## Zr4Ru in I4/m, tetragonal, (120)-oriented surface
ML-DFT (r2SCAN) results
surface energy γ: 1.76 J m-2

## Fe4C3 in P63mc, (0001) surface
ML-DFT (r2SCAN) results
surface energy γ: 2.00 J m-2

## PtO2 in Pnnm, orthorhombic, (100)-oriented surface
ML-DFT (r2SCAN) results
surface energy γ: 1.91 J m-2

## Li3Sr2NbN4 in C2/c, monoclinic, (021)-oriented surface
ML-r²SCAN+rVV10 results
surface energy γ: 1.12 J m-2

## C22H28I2N4Ni in P-1, triclinic, (1-21)-oriented surface
ML-DFT (r2SCAN) results
surface energy γ: 0.03 J m-2

## CuZnSe2 in R3m, (0001) surface
ML-RPBE results
surface energy γ: 0.21 J m-2

## RuZn5 in Cmmm, orthorhombic, (113)-oriented surface
ML-DFT (r2SCAN) results
surface energy γ: 1.21 J m-2

## AlAg in Fd-3m, (211) surface
ML-DFT (r2SCAN) results
surface energy γ: 0.88 J m-2

## LaGe2 in Cmcm, orthorhombic, (101)-oriented surface
ML-DFT (r2SCAN) results
surface energy γ: 0.73 J m-2

## NaCaSbSiO6 in P42/n, tetragonal, (100)-oriented surface
ML-DFT (r2SCAN) results
surface energy γ: 1.30 J m-2

## ZnMnTe2 in R3m, rhombohedral, (10-14)-oriented surface
ML-r²SCAN+rVV10 results
surface energy γ: 0.51 J m-2

## K5Au2Tl5 in R-3m, rhombohedral, (10-14)-oriented surface
ML-DFT (r2SCAN) results
surface energy γ: 0.26 J m-2

## Zn2CoSnO6 in I4/m, tetragonal, (210)-oriented surface
ML-DFT (r2SCAN) results
surface energy γ: 1.16 J m-2

## CdGaAlSnAs4 in Pc, (210) surface
ML-DFT (r2SCAN) results
surface energy γ: 0.63 J m-2

## Ni5Ga2Zn in I4/mmm, tetragonal, (100)-oriented surface
ML-DFT (r2SCAN) results
surface energy γ: 1.93 J m-2

## Sr2BeSb2 in Pnma, orthorhombic, (010)-oriented surface
ML-r²SCAN+rVV10 results
surface energy γ: 0.73 J m-2